Surrogate-model predictions

When rhombohedral Ni3C(01-12)/α-Co2Si(001) is calculated with estimated r2SCAN+rVV10, the work of separation is 4.24 J/m².
When tetragonal ZnSnP2(110)/orthorhombic La2TiO5(001) is calculated with estimated r2SCAN+rVV10, the work of separation is 1.37 J/m².
When Fd-3m SrPd2(100) on Fm-3m LuS(100) is calculated with estimated r2SCAN+rVV10, the work of separation is 1.93 J/m².
When hexagonal CuScO2(11-22)/antifluorite Na2O(110) is calculated with estimated r2SCAN+rVV10, the work of separation is 1.59 J/m².
We ran estimated r2SCAN+rVV10 on cubic YMg(111)/cubic LaMg(111) and found that its work of separation is 2.35 J/m².
When rhombohedral RbLaO2(10-14)/cubic antiperovskite Na3OCl(110) is calculated with estimated r2SCAN+rVV10, the work of separation is 0.76 J/m².
We ran estimated r2SCAN+rVV10 on Pm-3m ZrRu(110) on P-4m2 InGaSb2(112) [zincblende (110)] (remark: this method failed a lab check: work of separation) and found that its work of separation is 2.13 J/m².
We ran estimated r2SCAN+rVV10 on cubic SrF2(110)/hexagonal K3P(10-10) and found that its work of separation is 0.34 J/m².
When rhombohedral BaSiF6(11-20)/tetragonal Ba2ZnN2(101) is calculated with estimated r2SCAN+rVV10, the work of separation is 0.41 J/m².
When monoclinic MgWO4(010)/orthorhombic Ca2Si(100) is calculated with estimated r2SCAN+rVV10, the work of separation is 0.95 J/m².
When hexagonal Mg(10-11)/rhombohedral RbTbSe2(10-14) is calculated with estimated r2SCAN+rVV10 (remark: this method failed a lab check: work of separation), the work of separation is 0.55 J/m².
We ran estimated r2SCAN+rVV10 on hexagonal NaO(10-10)/orthorhombic YF3(010) and found that its work of separation is 1.65 J/m².